{"compound": "Fm-3m SrS(100) on Pm-3m TlBr(110)", "method": "ML-r²SCAN+rVV10 with HSE06 band edges", "conduction-band edge of SrS above that of TlBr [eV]": 1.70}